Zr6C2N [C2/m, monoclinic] by ML-r2SCAN → fraction of incident sunlight absorbed by an opaque specimen 49.8 %
Ba2ReO3N [Cmcm, orthorhombic] by ML-r2SCAN → minimum plasma frequency 0.56 eV